Surrogate-model predictions for materials that may not exist

With ML-r2SCAN+rVV10, we obtain for 1L-Sb₂Te₃ supported on IrTe₂ an unrelaxed work of adhesion of 0.3 J m⁻².
Calculations on 1L-SnS₂ supported on TaN (110) with ML-r2SCAN+rVV10 yield an unrelaxed work of adhesion of 6.6 J m⁻².
Calculations on 1L-antimonene supported on Cu (111) with ML-r2SCAN+rVV10 yield an unrelaxed work of adhesion of 1.2 J m⁻².
Calculations on 1L-α-In₂Se₃ (tetrahedral In down) supported on 1T-TaS₂ with ML-r2SCAN+rVV10 yield an unrelaxed work of adhesion of 0.2 J m⁻².